Surrogate-model predictions

Formula; Space group; System; Functional; Remark; Result
α-quartz SiO2; P3221; Ga_Si-Sc_Si complex; ML-HSE06; -; binding energy (positive if they attract) (between neutral defects) 0.8 eV
hafnon (HfSiO4); -; C substituting for O paired with substitutional Ta on the Si site at nearest-neighbour distance; surrogate HSE06; shallow levels aren't counted; ε(0/-1) − E_V 3.41 eV
wurtzite GaN; P63mc; yttrium in place of one gallium atom next to a hydrogen atom at an interstitial site; surrogate HSE06; -; binding energy (positive if they attract) (Y_Ga(0) + H_i(+1) → Y_Ga–H_i(+1)) 0.54 eV
HfO2; P21/c; +3 state of N in interstitial configuration, monoclinic; estimated HSE06; -; migration enthalpy 1.9 eV